| crystal | space group | theory | ratio of absorption cross-section to particle volume for a small sphere suspended in water at wavelengths of 700 to 1350 nm [μm²/μm³] |
|---|---|---|---|
| tetragonal Sn$_2$AuBaGe | I4mm | ML-DFT (r2SCAN) | 4.54 |